# A fitted model's guesses for materials that may not exist (not calculations)

ML-PBE0 run on O6SnSrTiZn (F-43m, #216) finished: static permittivity = 42
ML-r2SCAN and r2SCAN+rVV10 run on TlNdAg2S3 (Pnma) finished: static permittivity = 22
ML-DFT-r2SCAN run on GeLa2S6Sr (P1, #1) finished: static permittivity = 16
ML-r2SCAN and HSE06 run on Ba2CuO2F2 (I4/mmm) finished: static permittivity = 12
ML-DFT-r2SCAN run on Bi2In5O15Sb3 (P-1, #2) finished: static permittivity = 23
ML-DFT-r2SCAN run on Ba2SrWO6 (C2/m) finished: static permittivity = 27
ML-r2SCAN0 run on Ba3Bi4O9 (P2/m) finished: static permittivity = 26
ML-r2SCAN and r2SCAN+rVV10 run on Zr3B12PSe3S12 (Pmn21) finished: static permittivity = 9